Machine-learning estimates, not calculations

- P6322 BaAl2O4(0001) on Pna21 BeSiN2(010): estimated r²SCAN+rVV10 work of separation 2.9 J/m²
- Co(100) [Fm$\bar{3}$m] on YPd$_{3}$(111) [Pm$\bar{3}$m]: estimated r²SCAN+rVV10 work of separation 3 J/m²
- Fm-3m Co2MnAl(100) on C2/m CuAl(001): estimated r²SCAN+rVV10 work of separation 4.1 J/m²
- I4/mmm Mn3Ga(001) on P-3m1 Ta2C(0001): estimated r²SCAN+rVV10 work of separation 4.6 J/m²